* TiGe₂(001) deposited on Nb(100): ML-r2SCAN+rVV10 ΔΦ (TiGe₂ relative to Nb) 0.42 eV
* P63/mmc Pr(0001) on P-3m1 PtSe2(0001): ML-r2SCAN+rVV10 ΔΦ (Pr relative to PtSe₂) -1.62 eV
* Ti₃B₄(001) deposited on Fe(110): ML-r2SCAN+rVV10 ΔΦ (Ti₃B₄ relative to Fe) -1.17 eV
* Pm-3m HoTl(100) on Im-3m K(111): ML-r2SCAN+rVV10 ΔΦ (HoTl relative to K) 1.43 eV
* Ir₄Si₅(001) deposited on TiC(100): ML-r2SCAN+rVV10 ΔΦ (Ir₄Si₅ relative to TiC) -0.13 eV
* I41md NbP(001) on R-3m LiPb(10-11): ML-r2SCAN+rVV10 ΔΦ (NbP relative to LiPb) 0.58 eV
* Mo₃Al₂C(110) deposited on AlTi₄N₃(0001): ML-r2SCAN+rVV10 ΔΦ (Mo₃Al₂C relative to AlTi₄N₃) -0.63 eV
* P63/mmc Lu(10-11) on P4/mbm Nb3Si2(100), fit 3: ML-r2SCAN+rVV10 ΔΦ (Lu relative to Nb₃Si₂) -0.15 eV
* Ti₃SiC₂(0001) deposited on Cu(111), coincidence cell 3: ML-r2SCAN+rVV10 ΔΦ (Ti₃SiC₂ relative to Cu) -0.04 eV
* Al(111) deposited on BaNbO₃(111): ML-r2SCAN+rVV10 ΔΦ (Al relative to BaNbO₃) -0.08 eV
* YH₂(111) deposited on PtSi(101): ML-r2SCAN+rVV10 ΔΦ (YH₂ relative to PtSi) -2.23 eV
* In(001) deposited on NiSi(001), coincidence cell 2: ML-r2SCAN+rVV10 ΔΦ (In relative to NiSi) -0.55 eV
* Hf₂S(0001) deposited on Mo₂B(001): ML-r2SCAN+rVV10 ΔΦ (Hf₂S relative to Mo₂B) -0.53 eV
* Na(110) deposited on TaIr₃(111), coincidence cell 2: ML-r2SCAN+rVV10 ΔΦ (Na relative to TaIr₃) -2.46 eV
* TaMoN(001) deposited on MoP₂(010): ML-r2SCAN+rVV10 ΔΦ (TaMoN relative to MoP₂) -2.27 eV
* Pm-3m Sc3InN(100) on Fm-3m YSb(100): ML-r2SCAN+rVV10 ΔΦ (Sc₃InN relative to YSb) -0.69 eV
* P21/m MoTe2(001) on Pm-3m PdCu3(110), fit 4: ML-r2SCAN+rVV10 ΔΦ (MoTe₂ relative to PdCu₃) 0.26 eV
* Im-3m Li(100) on Pm-3n Nb3Ge(100): ML-r2SCAN+rVV10 ΔΦ (Li relative to Nb₃Ge) -0.98 eV
* Hf₃Te₂(001) deposited on Ta₂C(10-10), coincidence cell 3: ML-r2SCAN+rVV10 ΔΦ (Hf₃Te₂ relative to Ta₂C) -0.05 eV
* Rh(111) deposited on Cu(111), coincidence cell 2: ML-r2SCAN+rVV10 ΔΦ (Rh relative to Cu) 0.27 eV
* Fm-3m Th(100) on P4/mmm TiAlN2(001) [rock salt (100)]: ML-r2SCAN+rVV10 ΔΦ (Th relative to TiAlN₂) 1.94 eV
* Fm-3m Cu(100) on Fm-3m TiC(100): ML-r2SCAN+rVV10 ΔΦ (Cu relative to TiC) 0.01 eV
* Pm-3m LiTl(111) on I4/mcm Hf2Si(101): ML-r2SCAN+rVV10 ΔΦ (LiTl relative to Hf₂Si) -0.11 eV
* Nb₃Se₄(10-10) deposited on Cu₃Al(100): ML-r2SCAN+rVV10 ΔΦ (Nb₃Se₄ relative to Cu₃Al) -1.31 eV